According to ML-r²SCAN+U shifted to the HSE06 gap, RbAl2MnO4 (Pmn21) has a RI at 589 nm (along c) of 1.8.

At the ML-r²SCAN+rVV10 shifted to the HSE06 gap level, K5Ge3As3 (Pnma) shows a RI at 589 nm (along c) of 3.5.

According to ML-r²SCAN+rVV10 shifted to the HSE06 gap, AgHg2AlS4 (I-42m) has a RI at 589 nm (along c) of 2.8.

According to ML-r²SCAN shifted to the HSE06 gap, AcAgTeO6 (P312) has a RI at 589 nm (along c) of 2.2.

At the ML-r²SCAN shifted to the HSE06 gap level, ordered Ba1.5Ca0.5CO4 (P-3m1) shows a RI at 589 nm (along c) of 1.8.

According to ML-r²SCAN shifted to the HSE06 gap, Rb3(Al12H12)Cl (R-3m) has a RI at 589 nm (along c) of 2.5.

According to ML-r²SCAN shifted to the HSE06 gap, LaBiSn2O7 (Imma) has a RI at 589 nm (along c) of 2.2.

At the ML-r²SCAN shifted to the HSE06 gap level, AcLaCu2Se2O12 (P312) shows a RI at 589 nm (along c) of 2.3.

At the ML-r²SCAN shifted to the HSE06 gap level, KSbBr6 (P-31c) shows a RI at 589 nm (along c) of 2.2.

At the ML-r²SCAN+U shifted to the HSE06 gap level, Ni5WO4(BO3)2 (Pmc21) shows a RI at 589 nm (along c) of 2.2.

According to ML-r²SCAN+rVV10 shifted to the HSE06 gap, ordered Bi2Te1.5Se1.5 (R3m) has a RI at 589 nm (along c) of 6.0.

According to ML-r²SCAN shifted to the HSE06 gap + spin-orbit coupling, CsPuSnTe3 (P21/m) has a RI at 589 nm (along c) of 2.8.

According to ML-r²SCAN shifted to the HSE06 gap, CsCu2H3 (Cmcm) has a RI at 589 nm (along c) of 2.5.

At the ML-r²SCAN shifted to the HSE06 gap level, K2Sr2(ZrO3)3 (R3) shows a RI at 589 nm (along c) of 1.9.

At the ML-r²SCAN shifted to the HSE06 gap + spin-orbit coupling level, ordered Hg0.5Cd0.5Te (Pbcn) shows a RI at 589 nm (along c) of 3.7.

According to ML-r²SCAN shifted to the HSE06 gap, Ba4GaON3 (P31c) has a RI at 589 nm (along c) of 2.6.

At the ML-r²SCAN shifted to the HSE06 gap level, LaPdF7 (P21/c) shows a RI at 589 nm (along c) of 1.7.

According to ML-r²SCAN shifted to the HSE06 gap, Gd6WO12 (R-3) has a RI at 589 nm (along c) of 2.1.

At the ML-r²SCAN+U shifted to the HSE06 gap level, LaCeMo2O8 (I-4) shows a RI at 589 nm (along c) of 2.2.

According to ML-r²SCAN shifted to the HSE06 gap, Ca4PaSiBiO10 (R-3c) has a RI at 589 nm (along c) of 2.0.

According to ML-r²SCAN+U shifted to the HSE06 gap, CsMgVO4 (R-3) has a RI at 589 nm (along c) of 1.8.

According to ML-r²SCAN+rVV10 shifted to the HSE06 gap, Li2HfBr6 (P-31m) has a RI at 589 nm (along c) of 2.0.

At the ML-r²SCAN+rVV10 shifted to the HSE06 gap level, KUAsS6 (R3) shows a RI at 589 nm (along c) of 2.5.

At the ML-r²SCAN+rVV10 shifted to the HSE06 gap level, KTl6SBr6 (Pnna) shows a RI at 589 nm (along c) of 2.5.